Machine-learning estimates, not calculations

Fd-3m ZrW2(100) on P63mc ZnO(10-10); ML-predicted r²SCAN+rVV10 (remark: this method failed a lab check: work of separation); work of separation W_sep: 2.94 J m⁻²
Ni3Sn4(20-1) grown on LaH2(111); ML-predicted r²SCAN+rVV10; work of separation W_sep: 1.82 J m⁻²